At the ML-hybrid DFT (HSE06) level, La2GaAu4Si3 in P-6m2 shows a predicted E_gap of 0.00 eV.
According to ML-DFT (r2SCAN), CaSn2O5 in Pbam has an E_f of -2.20 eV/atom.
According to ML-hybrid DFT (HSE06), Cu2MgSiTeSe3 in Cm has a predicted E_gap of 1.83 eV.
According to ML-TASK, TbAgSe2 in I41md (remark: 4f levels left out) has a predicted E_gap of 1.69 eV.